- amorphous Ta67Al33 oxide: ML-r²SCAN+rVV10 (remark: a learned potential made the glass) formation energy per atom (E_form) -3.1 eV per atom